FeTi2NbO8 (space group Amm2) by ML-r2SCAN+U -> formation energy per atom -2.9 eV/atom
Al$_{3}$Sc$_{2}$Y$_{3}$ (space group Immm, No. 71), (112)-oriented surface by ML-DFT-r2SCAN -> surface energy 1.2 J/m^2
non-crystalline Ge$_{48}$S$_{52}$ by an ML model of a learned potential -> density 3.5 g/cm³
Zn$_{8}$NbIr$_{3}$ (space group P3m1, No. 156) by ML-DFT-r2SCAN -> intraband plasma frequency 2.9 eV